Estimated by a model fitted to DFT

Task: estimate the surrogate r2SCAN+rVV10 result for a CoSn$_{2}$(101) (I4/mcm)/Ta$_{4}$AlC$_{3}$(0001) (P6$_{3}$/mmc) stack.
Answer: work of separation 3.18 J/m²

Q: What does surrogate r2SCAN+rVV10 give for a GdNbO$_{4}$(110) (C2/c)/Ba$_{2}$TiSi$_{2}$O$_{8}$(110) (P4bm) stack?
A: The work of separation is 1.94 J/m².

Q: What does surrogate r2SCAN+rVV10 give for P41212 SiO2(101) on R-3 CaPtF6(01-12)?
A: The work of separation is 1.74 J/m².

Task: estimate the surrogate r2SCAN+rVV10 result for a SiO$_{2}$(10$\bar{1}$1) (P3$_{2}$21)/SrTe(100) (Fm$\bar{3}$m) stack.
Answer: work of separation 1.42 J/m²

Task: estimate the surrogate r2SCAN+rVV10 result for a PrPt$_{2}$(100) (Fd$\bar{3}$m)/BaTiO$_{3}$(100) (P4mm) stack (remark: this method failed a lab check: work of separation).
Answer: work of separation 2.73 J/m²

Task: estimate the surrogate r2SCAN+rVV10 result for a NiGe(001) (Pnma)/Ag$_{2}$ZnSiO$_{4}$(010) (Pc) stack (remark: this method failed a lab check: work of separation).
Answer: work of separation 1.75 J/m²

Q: What does surrogate r2SCAN+rVV10 give for a MgSc$_{2}$S$_{4}$(110) (Fd$\bar{3}$m)/CuAlTe$_{2}$(110) (I$\bar{4}$2d) stack?
A: The work of separation is 0.79 J/m².

Task: estimate the surrogate r2SCAN+rVV10 result for a Pb(100) (Fm$\bar{3}$m)/Nb$_{3}$Al$_{2}$C(110) (P4$_{1}$32) stack.
Answer: work of separation 1.91 J/m²

Task: estimate the surrogate r2SCAN+rVV10 result for a ZrSi(001) (Cmcm)/C(100) (Fd$\bar{3}$m) stack (remark: this method failed a lab check: work of separation).
Answer: work of separation 5.27 J/m²

Q: What does surrogate r2SCAN+rVV10 give for a Cr(110) (Im$\bar{3}$m)/Sr$_{3}$BiN(100) (Pm$\bar{3}$m) stack (remark: this method failed a lab check: work of separation)?
A: The work of separation is 1.68 J/m².

Task: estimate the surrogate r2SCAN+rVV10 result for a CoSn$_{2}$(100) (I4/mcm)/PdSi(101) (Pnma) stack.
Answer: work of separation 1.69 J/m²

Q: What does surrogate r2SCAN+rVV10 give for a Pb(110) (Fm$\bar{3}$m)/Nb$_{5}$Se$_{4}$(110) (I4/m) stack?
A: The work of separation is 0.76 J/m².